- Ag₁₆ScGa₁₅Se₂₄Te₈ in P1: ML-HSE06 average volume per atom 26.7 Å³/atom